Neural-network predictions for real and hypothetical materials (not first-principles results).

Compound, Symmetry, Theory, Photon energy at which the direct absorption coefficient reaches 1 μm⁻¹ [eV]
K2SrGeSe5, "P21/c, monoclinic", ML-r²SCAN+rVV10 shifted to the HSE06 gap, 2.54
Tl3NpF7, "Cm, monoclinic", ML-r²SCAN shifted to the HSE06 gap, 4.43
Sc3MnFeS7, "P63, hexagonal", ML-r²SCAN shifted to the HSE06 gap, 1.81
ZnBe2S3, "Fdd2, orthorhombic", ML-r²SCAN shifted to the HSE06 gap, 4.97
RbMgCd3Sb3, C2221, ML-r²SCAN+rVV10 shifted to the HSE06 gap, 1.06
RbKSiSeS2, C2/m, ML-r²SCAN+rVV10 shifted to the HSE06 gap, 4.01
MnTeF4, "C2/m, monoclinic", ML-r²SCAN+U+rVV10 shifted to the HSE06 gap, 3.26
Ba3Ga2O6, I4/mmm, ML-r²SCAN shifted to the HSE06 gap, 3.11
Tl3RuF6, "C2/m, monoclinic", ML-r²SCAN shifted to the HSE06 gap, 2.77
Ta2Ge11Bi2Pd5O40, "P21, monoclinic", ML-r²SCAN shifted to the HSE06 gap, 3.01
Rb2LaBiS4, "P2/m, monoclinic", ML-r²SCAN shifted to the HSE06 gap with spin–orbit coupling, 2.44
Li2AgRhF6, "R3, rhombohedral", ML-r²SCAN shifted to the HSE06 gap, 4.24
C26F30O19, "C2, monoclinic", ML-r²SCAN+rVV10 shifted to the HSE06 gap, 4.64
Na6LaCo3Te8, "R3m, rhombohedral", ML-r²SCAN+rVV10 shifted to the HSE06 gap, 1.70
Rb4PdP2S8, "P-1, triclinic", ML-r²SCAN+rVV10 shifted to the HSE06 gap, 3.21
Ca3Al3P5, "P-1, triclinic", ML-r²SCAN shifted to the HSE06 gap, 2.53
Fr2AsOF5, "Pnnm, orthorhombic", ML-r²SCAN shifted to the HSE06 gap, 6.46
ordered Cs0.5Rb0.5TeO4, "P21/c, monoclinic", ML-r²SCAN+U shifted to the HSE06 gap, 4.21
Rb3TaSe4, P-3m1, ML-r²SCAN+rVV10 shifted to the HSE06 gap, 3.10
Sr3NdRhO6, "R-3c, rhombohedral", ML-r²SCAN shifted to the HSE06 gap, 3.99
Cs2U3O8(TeO3)2, "P-1, triclinic", ML-r²SCAN shifted to the HSE06 gap with spin–orbit coupling, 3.70
Tl2MoCl6, Immm, ML-r²SCAN+rVV10 shifted to the HSE06 gap, 1.65
Fr2K3Tl2BF10, C2/m, ML-r²SCAN shifted to the HSE06 gap, 5.24
strontium magnesium tungstate, "P21/c, monoclinic", ML-r²SCAN shifted to the HSE06 gap, 4.77